Estimated by a model fitted to DFT

Crystal, Space group, Case, Functional, Result
cubic zinc sulfide, -, scandium–antimony defect pair (ScZn–SbZn), surrogate HSE06 hybrid DFT, binding energy (positive if they attract) (Sb_Zn(+1) + Sc_Zn(+1) → Sb_Zn–Sc_Zn(+2)) -0.25 eV
cassiterite (tin dioxide), -, carbon–beryllium defect pair (CO–BeSn), ML-predicted HSE06 hybrid DFT, binding energy (positive if they attract) (Be_Sn(0) + C_O(+4) → Be_Sn–C_O(+4)) 6.06 eV
monoclinic HfO2, P21/c, Br on O's site next to S on O's site, ML-HSE06 hybrid DFT, binding energy (positive if they attract) (between neutral defects) 0.59 eV
cubic Sc2O3, Ia-3, C on O's site next to Nb on Sc's site, ML-HSE06 hybrid DFT, binding energy (positive if they attract) (C_O(-2) + Nb_Sc(+2) → C_O–Nb_Sc(0)) 2.91 eV
InGaZnO₄ (IGZO), "P2/m, no. 10", "tantalum–rhenium defect pair (TaZn–ReZn), ordered alloy", ML-predicted HSE06 hybrid DFT, binding energy (positive if they attract) (Re_Zn(+2) + Ta_Zn(+3) → Re_Zn–Ta_Zn(+5)) -1.52 eV
beta-Ga2O3, C2/m, Ge on Ga's site next to Zn on Ga's site, ML-predicted HSE06 hybrid DFT, binding energy (positive if they attract) (between neutral defects) 3.72 eV
HfZrO₄ (HZO), "Pc, no. 7", "scandium–lanthanum defect pair (ScHf–LaHf), ordered alloy", ML-estimated HSE06 hybrid DFT, binding energy (positive if they attract) (La_Hf(0) + Sc_Hf(0) → La_Hf–Sc_Hf(0)) 1.01 eV
zinc-blende SiGe, F-43m, "C on Si's site next to Li on Ge's site, an ordered alloy", ML-HSE06 hybrid DFT, binding energy (positive if they attract) (Fermi level at mid-gap) 0.71 eV